Estimates, from a fitted model

Columns: ML-estimated Poisson's ratio; ML-estimated highest optical phonon frequency [cm-1]
CdGaCuSe3: 0.34 256
GeMgO6Se: 0.26 791
SrCd4O5: 0.32 419
Dy3AlC: 0.19 380
N0.33Pd0.67: 0.38 617
Hf5MnH4N10: 0.29 1790
cubic Y3Hf2Si2O3 (space group Fm-3m): 0.25 539
Ba3Ir(BN)3: 0.30 1675
Ge2LaRh3: 0.28 276
SrGd0.75Bi0.25O5As: 0.31 848
MnSbCu2: 0.36 174
fluorine (F): 0.27 1108
Ga2BSb3: 0.23 552
CCrO4: 0.24 1591
Sr4Ge3PtO12: 0.31 836
Mg5CoSi2P2O7: 0.27 905
Nb0.5Si2Ta0.5: 0.18 409
SrLa2Al2O7: 0.25 744
KGdB7: 0.19 1079
V3Ni2: 0.32 339
ZrZn6O8: 0.33 649
VAl: 0.27 329
Rh0.7Ir0.3: 0.25 233
hexagonal Zr6GeSiC4 (space group P63/mmc): 0.21 622
Nb0.8Yb0.2Te2 (space group C2/m): 0.25 243
Fe0.8Ru0.2: 0.27 283
Rb3TcCl7: 0.28 336
Mo5As3: 0.30 329
Ga2Ni5C3: 0.34 767
Ba0.92Si3.15Ni4Sb8.85: 0.27 341
DyTiNi11: 0.30 332
CoB3: 0.23 963